Properties predicted by machine learning for materials that may not exist

With ML-DFT-r2SCAN, we obtain for Cu2FeInO4 in I-42m an E(next same-spin CB) − E(lowest CB) of 0.63 eV.
Calculations on Eu3Tm2Sc3O12 in Cmc2_1 with ML-DFT-r2SCAN yield an E(next same-spin CB) − E(lowest CB) of 0.00 eV.
With ML-r²SCAN+rVV10, we obtain for K2PuBr6 in P-31m an E(next same-spin CB) − E(lowest CB) of 0.03 eV.
Calculations on MgNi2CoO6 in R3 with ML-r²SCAN+U yield an E(next same-spin CB) − E(lowest CB) of 0.12 eV.
With ML-r²SCAN+U, we obtain for La2MnPtO6 in C2/m an E(next same-spin CB) − E(lowest CB) of 0.39 eV.
Calculations on Pd2CrTiF8 in P-1 with ML-r²SCAN+U+rVV10 yield an E(next same-spin CB) − E(lowest CB) of 0.24 eV.
With ML-DFT-r2SCAN, we obtain for terbium ruthenate pyrochlore an E(next same-spin CB) − E(lowest CB) of 0.17 eV.
Calculations on C14H26CoLa20S2 in P-1 with ML-r²SCAN+U+rVV10 yield an E(next same-spin CB) − E(lowest CB) of 0.13 eV.
Calculations on CuP4O11 (copper ultraphosphate) in P2_1/c with ML-r²SCAN+U yield an E(next same-spin CB) − E(lowest CB) of 0.00 eV.
Calculations on Sr11Ce3Cr3Se4S18 in R3m with ML-r²SCAN+rVV10 yield an E(next same-spin CB) − E(lowest CB) of 0.01 eV.
With ML-r²SCAN+U, we obtain for MnV2CoAs4O15 in I-4 an E(next same-spin CB) − E(lowest CB) of 0.08 eV.
Calculations on ordered K0.875Li0.125MnF3 in Cc with ML-r²SCAN+U yield an E(next same-spin CB) − E(lowest CB) of 0.99 eV.
With ML-r²SCAN+U, we obtain for Ca6FeCr5O24 in I-4m2 an E(next same-spin CB) − E(lowest CB) of 0.07 eV.
With ML-r²SCAN+U, we obtain for MgMn4O4F6 in P1 an E(next same-spin CB) − E(lowest CB) of 0.20 eV.
With ML-DFT-r2SCAN, we obtain for RuVZrO6 in P312 an E(next same-spin CB) − E(lowest CB) of 0.12 eV.
With ML-r²SCAN+U, we obtain for FeVSi2O6 in C2 an E(next same-spin CB) − E(lowest CB) of 0.17 eV.
With ML-r²SCAN+U, we obtain for LaCoInO5 in R-3 an E(next same-spin CB) − E(lowest CB) of 0.06 eV.
Calculations on NiLiFe(AsO4)F in Pnma with ML-r²SCAN+U yield an E(next same-spin CB) − E(lowest CB) of 0.00 eV.
With ML-r²SCAN+U, we obtain for Mn7Ge3O14 in P2_1 an E(next same-spin CB) − E(lowest CB) of 0.05 eV.
Calculations on BiMnO(AcO4) in P21 with ML-r²SCAN+U yield an E(next same-spin CB) − E(lowest CB) of 0.20 eV.
With ML-r²SCAN+U, we obtain for CeSc2TlF12 in Fm-3m an E(next same-spin CB) − E(lowest CB) of 0.14 eV.
With ML-r²SCAN+rVV10, we obtain for RbCeCl6 in R-3 an E(next same-spin CB) − E(lowest CB) of 0.02 eV.
Calculations on SnMnTeO6 in P312 with ML-r²SCAN+U yield an E(next same-spin CB) − E(lowest CB) of 2.15 eV.
Calculations on AgCuF6 in C2/m with ML-DFT-r2SCAN yield an E(next same-spin CB) − E(lowest CB) of 0.14 eV.
With ML-r²SCAN+rVV10, we obtain for Mn2HfS6 in C2/m an E(next same-spin CB) − E(lowest CB) of 0.04 eV.
Calculations on Ba3Cr2O8 (barium chromate(V)) in R-3m with ML-DFT-r2SCAN yield an E(next same-spin CB) − E(lowest CB) of 0.05 eV.
Calculations on Mn3FeCo8O16 in Cm with ML-r²SCAN+U yield an E(next same-spin CB) − E(lowest CB) of 0.04 eV.
Calculations on ScCrO2Br2 in Pmm2 with ML-r²SCAN+U+rVV10 yield an E(next same-spin CB) − E(lowest CB) of 0.41 eV.
With ML-r²SCAN+U+rVV10, we obtain for KSn2VBr8 in P-1 an E(next same-spin CB) − E(lowest CB) of 1.17 eV.
With ML-DFT-r2SCAN, we obtain for MnThSi2O7 in C2 an E(next same-spin CB) − E(lowest CB) of 0.39 eV.
With ML-r²SCAN+U, we obtain for CoMn2Te2O10 in P-1 an E(next same-spin CB) − E(lowest CB) of 0.34 eV.
With ML-r²SCAN+U, we obtain for GdMnNbO6 in P4_2nm an E(next same-spin CB) − E(lowest CB) of 0.12 eV.